Estimates, from a fitted model

compound | ML-estimated enthalpy of formation [eV/atom]
europous bromide, -2.38
NdCo2H2O5, -1.86
SeIr2, 0.02
Ta6Fe3W2O22, -2.62
YbIO, -2.75
orthorhombic LaBiO3 (Pnma), -2.48
PO2, -2.17
Ag3AsO3, -0.73